Estimated by a model fitted to DFT

monoclinic Bi$_2$In$_4$S$_9$ (100) on top of rhombohedral NaTmS$_2$ (10$\bar{1}$4) was studied in ML-r2SCAN+rVV10, where its work of separation equals 0.5 J/m².
P42/mnm IrO2(100) on R-3m KPrTe2(10-14) was studied in ML-r2SCAN+rVV10 (remark: this method failed a lab check: work of separation), where its work of separation equals 1.8 J/m².
Within ML-r2SCAN+rVV10, orthorhombic Mo$_2$C (010) on top of paraelectric BaAl$_2$O$_4$ (0001) (remark: this method failed a lab check: work of separation) is found to have a work of separation of 2.2 J/m².
hexagonal MgB$_2$ (10$\bar{1}$0) on top of tetragonal CuInSe$_2$ (110) was studied in ML-r2SCAN+rVV10 (remark: this method failed a lab check: work of separation), where its work of separation equals 1.5 J/m².
Within ML-r2SCAN+rVV10, W(110) on MgF2(100) (rutile structure) (remark: this method failed a lab check: a work of adhesion's change between two substrates) is found to have a work of separation of 0.6 J/m².
Within ML-r2SCAN+rVV10, Fm-3m TaN(100) on I4/mmm Ba2ZnN2(001) (remark: this method failed a lab check: work of separation) is found to have a work of separation of 0.9 J/m².
B2 TiRe (110) on top of tetragonal MoSi$_2$ (101) was studied in ML-r2SCAN+rVV10, where its work of separation equals 4.9 J/m².
C15 YNi$_2$ (100) on top of tetragonal Zr$_3$GeO$_8$ (001) was studied in ML-r2SCAN+rVV10 (remark: this method failed a lab check: work of separation), where its work of separation equals 2.7 J/m².